Rough figures, taken from calculations and perturbed at random

Task: estimate the approximate HSE result for a N–La defect pair (NO–LaHf) in HZO (HfZrO4) (Pc) (an ordered alloy).
Answer: binding energy E_b (neutral pair from neutral constituents, isolated defects minus complex) 1.8 eV